{"formula": "Rb4B9Se9", "sg": "P-1", "case": "neutral boron-site vacancy, B-rich", "xc": "ML-r2SCAN+rVV10", "E_form [eV]": 1.9}
{"formula": "aluminum sulfide", "sg": "I-42d", "case": "neutral aluminum-site vacancy, Al-rich", "xc": "ML-r²SCAN", "E_form [eV]": 5.6}
{"formula": "Ce3Ta2N6", "sg": "I4/mmm", "case": "neutral N vacancy, N-rich", "xc": "ML-r²SCAN", "E_form [eV]": 3.3}
{"formula": "MgInAsSe", "sg": "I212121", "case": "neutral Se vacancy, Se-rich", "xc": "ML-r²SCAN", "E_form [eV]": 3.5}
{"formula": "lanthanum gold nitride (La6Au3N2)", "sg": "I4/mmm", "case": "neutral nitrogen-site vacancy, N-rich", "xc": "ML-r²SCAN", "E_form [eV]": 3.3}
{"formula": "lanthanum aluminum silicide (LaAlSi2)", "sg": "P-3m1", "case": "neutral silicon-site vacancy, Si-rich", "xc": "ML-r²SCAN", "E_form [eV]": 0.7}
{"formula": "PdIn32As7P24", "sg": "Cm", "case": "neutral palladium-site vacancy, Pd-rich", "xc": "ML-r²SCAN", "E_form [eV]": 1.0}
{"formula": "SrPbSe", "sg": "C2", "case": "neutral Se vacancy, Se-rich", "xc": "ML-r²SCAN", "E_form [eV]": 3.6}
{"formula": "barium iron nitride (Ba3FeN3)", "sg": "P6_3/m", "case": "neutral nitrogen-site vacancy, N-rich", "xc": "ML-r²SCAN", "E_form [eV]": 2.0}
{"formula": "Ce4LuTl2BiO14", "sg": "Cmm2", "case": "neutral oxygen-site vacancy, O-rich", "xc": "ML-r²SCAN", "E_form [eV]": 1.6}
{"formula": "zinc hafnium sulfide (ZnHf2S4)", "sg": "Fd-3m", "case": "neutral sulfur-site vacancy, S-rich", "xc": "ML-r2SCAN+D4", "E_form [eV]": 4.0}
{"formula": "manganese aluminum lithium oxide (MnAlLiO4)", "sg": "Imma", "case": "neutral oxygen-site vacancy, O-rich", "xc": "ML-r²SCAN", "E_form [eV]": 3.9}
{"formula": "cesium thorium tin telluride (Cs2ThSnTe4)", "sg": "P2/m", "case": "neutral tellurium-site vacancy, Te-rich", "xc": "ML-r2SCAN+rVV10", "E_form [eV]": 3.2}
{"formula": "CaGa2GeN4", "sg": "Pmn21", "case": "neutral N vacancy, N-rich", "xc": "ML-r²SCAN", "E_form [eV]": 2.9}
{"formula": "niobium nickel carbide (Nb16Ni8C3)", "sg": "R-3m", "case": "neutral niobium-site vacancy, Nb-rich", "xc": "ML-r²SCAN", "E_form [eV]": 2.5}
{"formula": "Li6CoHf2Zr2N8", "sg": "R-3m", "case": "neutral nitrogen-site vacancy, N-rich", "xc": "ML-r²SCAN", "E_form [eV]": 3.3}